Machine-learning estimates, not calculations

the hexagonal copper aluminum oxide (10-10)/cubic magnesium aluminate (100) interface was studied in surrogate r²SCAN+rVV10, where its ideal work of separation (W_sep) equals 1.63 J m-2. Within surrogate r²SCAN+rVV10, the tantalum nitride (10-11) (P-62m)/perovskite yttrium scandate (100) interface (remark: this method failed a lab check: work of separation) is found to have an ideal work of separation (W_sep) of 2.17 J m-2. Pm-3m FeRh(100) on Fm-3m Cu(110) was studied in surrogate r²SCAN+rVV10, where its ideal work of separation (W_sep) equals 3.53 J m-2. Within surrogate r²SCAN+rVV10, I4/mcm Hf2Si(001) on Im-3m Ta(100) is found to have an ideal work of separation (W_sep) of 4.75 J m-2. Within surrogate r²SCAN+rVV10, the cubic YPd3(110)/fcc cobalt(110) interface is found to have an ideal work of separation (W_sep) of 3.21 J m-2. Within surrogate r²SCAN+rVV10, the cubic TiIr3(100)/β-Mo2N(001) interface is found to have an ideal work of separation (W_sep) of 4.44 J m-2. Within surrogate r²SCAN+rVV10, the fcc aluminum(100)/α2-Ti3Al(0001) interface is found to have an ideal work of separation (W_sep) of 3.43 J m-2. the tetragonal pentaniobium trisilicide (100)/tetragonal actinium oxybromide (001) interface was studied in surrogate r²SCAN+rVV10 (remark: this method failed a lab check: work of separation), where its ideal work of separation (W_sep) equals 0.42 J m-2. Within surrogate r²SCAN+rVV10, P42/mnm MgF2(101) on Pnnm InS(010) is found to have an ideal work of separation (W_sep) of 0.66 J m-2. the tetragonal dinickel boride (211)/tetragonal Nb21S8(110) interface was studied in surrogate r²SCAN+rVV10, where its ideal work of separation (W_sep) equals 4.43 J m-2. the tetragonal dicobalt boride (110)/orthorhombic Nb2B3(010) interface was studied in surrogate r²SCAN+rVV10, where its ideal work of separation (W_sep) equals 5.03 J m-2. Within surrogate r²SCAN+rVV10, P-31c Ti3O(10-10) on P63/mmc InSe(0001) (remark: this method failed a lab check: work of separation) is found to have an ideal work of separation (W_sep) of 2.01 J m-2. Within surrogate r²SCAN+rVV10, the cubic iron rhodium (100)/cubic silver hexafluoroantimonate (100) interface (remark: this method failed a lab check: work of separation) is found to have an ideal work of separation (W_sep) of 2.66 J m-2. the cubic LuRh2(110)/rhombohedral RbErO2(10-14) interface was studied in surrogate r²SCAN+rVV10 (remark: this method failed a lab check: work of separation), where its ideal work of separation (W_sep) equals 1.4 J m-2. the monoclinic arsenic triselenide (010)/tin selenide (010) (Cmcm) interface was studied in surrogate r²SCAN+rVV10, where its ideal work of separation (W_sep) equals 0.35 J m-2. nickel(111) bonded to vanadium carbide (001) (rock salt type) was studied in surrogate r²SCAN+rVV10 (remark: this method has passed no lab check, and failed one on pairs that react), where its separation work equals 3.45 J m-2.